Estimates, from a fitted model

Right, the ML-estimated compressional wave velocity of Gd0.4In1.6O3 is 5686 m/s.